ML-HSE06 predicts that MgCu4O3 (No. 46) has a below-bandgap Fresnel reflectance of 0.164.
ML-r2SCAN gives AgZn2 (I4/mmm) an interband ε2 at 0.75 eV of 16.1.
ML-r2SCAN predicts that LiCd7As7PbW8 (No. 162) has a cohesive energy Ec including the spin-orbit interaction of 3.79 eV/atom.
ML-r2SCAN+rVV10 gives Al5Se8 (F-43m) a cohesive energy Ec including the spin-orbit interaction of 3.94 eV/atom.
ML-HSE06 + spin-orbit coupling gives the In0.625Ga0.375As0.125P0.875/In0.5625Al0.4375P heterojunction (substrate: In0.25Al0.75As(001)) an estimated Eg(In0.5625Al0.4375P) of 2.07 eV.
ML-r2SCAN+rVV10 shifted to the HSE06 gap predicts that AgYSrTe3 (No. 63) has a direct absorption edge (α = 1 μm⁻¹) of 1.91 eV.
ML-r2SCAN predicts that Sr4YGa5 (P4/mmm) has a localized surface plasmon resonance quality factor −ε1/ε2 at 633 nm of 0.55.
ML-r2SCAN predicts that NaYSi6Ag2Be2 (P6/mmm) has a density of 3.99 g/cm³.
ML-r2SCAN gives CuAuCa6 (No. 139) an estimated SOC-corrected band gap of 0.00 eV.
ML-r2SCAN+U shifted to the HSE06 gap gives CoPbLiO4 (No. 74) a Δn(λ → ∞) of 0.109.
ML-r2SCAN+rVV10 gives La2ZnTiO6 (P21/c) a density-of-states mass md* for holes of 2.89 m0.
ML-r2SCAN+rVV10 predicts that Cc BiScO3(010) on I41/amd ZrSiO4(100) has a minimum interfacial distance of 2.00 angstrom.